Estimated by a model fitted to DFT

Al(111) [Fm-3m] on a MoN(10-11) [P6_3mc] substrate
functional: surrogate r²SCAN+rVV10
interface separation energy: 3.1 J m-2

V3S(110) [I-42m] on a PdSi(111) [Pnma] substrate
functional: surrogate r²SCAN+rVV10
interface separation energy: 2.8 J m-2

Pd(111)/M′-fergusonite-structured YTaO4(010)
functional: surrogate r²SCAN+rVV10
remark: this method failed a lab check: a work of adhesion's change between two substrates
work of interfacial separation per unit area: 0.8 J m-2

V3B4(001) [Immm] on a RbCl(100) [Fm-3m] substrate
functional: surrogate r²SCAN+rVV10
remark: this method failed a lab check: work of separation
interface separation energy: 0.5 J m-2

CoSn(10-10) [P6/mmm] on a Cr(110) [Im-3m] substrate
functional: surrogate r²SCAN+rVV10
interface separation energy: 3.4 J m-2

FePt(001) [P4/mmm] on a Ru(10-11) [P6_3/mmc] substrate
functional: surrogate r²SCAN+rVV10
interface separation energy: 5.2 J m-2

Bi2Te2Se(0001) [R-3m] on a SnSb2Te4(0001) [R-3m] substrate
functional: surrogate r²SCAN+rVV10
interface separation energy: 0.3 J m-2

ZrC(100) [Fm-3m] on a GeAsSe(001) [Pnna] substrate
functional: surrogate r²SCAN+rVV10
remark: this method failed a lab check: work of separation
interface separation energy: 0.5 J m-2

Fe3Al2Si4(010) [Cmcm] on a SrCl2(110) [Fm-3m] substrate
functional: surrogate r²SCAN+rVV10
remark: this method failed a lab check: work of separation
interface separation energy: 0.7 J m-2

LaCu2(0001) [P6/mmm] on an Ag4SiO4(101) [P4_2/n] substrate
functional: surrogate r²SCAN+rVV10
remark: this method failed a lab check: work of separation
interface separation energy: 3.7 J m-2

I4/mcm Ta2B(211) on Fm-3m Ir(111)
functional: surrogate r²SCAN+rVV10
interface separation energy: 5.9 J m-2

Fd-3m LiGa(111) on P-3m1 NiTe2(0001)
functional: surrogate r²SCAN+rVV10
interface separation energy: 0.9 J m-2

PtTe(0001) [R-3m] on a CuAu(110) [P4/mmm] substrate
functional: surrogate r²SCAN+rVV10
interface separation energy: 1.4 J m-2

LaPd3(100) [Pm-3m] on a MgO(100) [Fm-3m] substrate
functional: surrogate r²SCAN+rVV10
remark: this method failed a lab check: work of separation
interface separation energy: 1.3 J m-2

BaTe3(100) [P-42_1m] on an AlP(111)B [F-43m] substrate
functional: surrogate r²SCAN+rVV10
interface separation energy: 0.8 J m-2

Sc3InN(110) [Pm-3m] on a GeF2(011) [P2_12_12_1] substrate
functional: surrogate r²SCAN+rVV10
remark: this method failed a lab check: work of separation
interface separation energy: 2.7 J m-2

RbPrSe2(0001) [R-3m] on a Ga2O3(0001) [R-3c] substrate
functional: surrogate r²SCAN+rVV10
interface separation energy: 0.7 J m-2

I-4 Zr3Te(110) on Fm-3m NaBr(100)
functional: surrogate r²SCAN+rVV10
remark: this method failed a lab check: work of separation
interface separation energy: 0.6 J m-2

TaB(010) [Cmcm] on a LaSb(100) [Fm-3m] substrate
functional: surrogate r²SCAN+rVV10
interface separation energy: 3.1 J m-2

Fm-3m ZrC(100) on Pna21 ZnGeN2(100)
functional: surrogate r²SCAN+rVV10
remark: this method failed a lab check: work of separation
interface separation energy: 2.1 J m-2

P63mc MoN(10-10) on Fm-3m NiO(100)
functional: surrogate r²SCAN+rVV10
remark: this method failed a lab check: work of separation
interface separation energy: 2.1 J m-2

Ir(110) [Fm-3m] on a ZrTe5(010) [Cmcm] substrate
functional: surrogate r²SCAN+rVV10
interface separation energy: 2.1 J m-2

Ti5Te4(110) [I4/m] on a Ti2N(110) [P4_2/mnm] substrate
functional: surrogate r²SCAN+rVV10
interface separation energy: 2.1 J m-2

Cu(111)/Mg-terminated aluminium diboride-structured MgB2(0001)
functional: surrogate r²SCAN+rVV10
remark: this method has passed no lab check, and failed one on pairs that react
work of interfacial separation per unit area: 2.8 J m-2

Hf2Ge(211) [I4/mcm] on a Cr5B3(101) [I4/mcm] substrate
functional: surrogate r²SCAN+rVV10
interface separation energy: 4.8 J m-2

Pm-3m RbAu(110) on I-42d CuGaSe2(101)
functional: surrogate r²SCAN+rVV10
interface separation energy: 0.6 J m-2

V3B4(001) [Immm] on a HfTe3(001) [P2_1/m] substrate
functional: surrogate r²SCAN+rVV10
interface separation energy: 2.2 J m-2

BaTiO3(110) [P4mm] on a Na2HgO2(110) [I4/mmm] substrate
functional: surrogate r²SCAN+rVV10
interface separation energy: 0.8 J m-2

Ba(110) on PtCoO2(01−12) (delafossite structure)
functional: surrogate r²SCAN+rVV10
remark: this method has passed no lab check, and failed one on pairs that react
work of interfacial separation per unit area: 2.3 J m-2

I4/mmm SrGa4(112) on Fm-3m PtSn2(110)
functional: surrogate r²SCAN+rVV10
interface separation energy: 1.3 J m-2

Cu2SnTe3(010) [Imm2] on a W2B(211) [I4/mcm] substrate
functional: surrogate r²SCAN+rVV10
interface separation energy: 2.2 J m-2

SnF3(111) [Fm-3m] on a HfO2(111) [Fm-3m] substrate
functional: surrogate r²SCAN+rVV10
interface separation energy: 0.5 J m-2